# Values estimated by a neural network (not simulated directly)

CsSc₂TaO₆ (space group R3̄, rhombohedral)
functional: ML-PBE0
static dielectric constant κ: 12.6